Surrogate-model predictions

α-quartz SiO₂ (P3₂21, No. 154), interstitial P (Pᵢ) diffusion, triply positive by estimated DFT-r2SCAN -> migration barrier 1.2 eV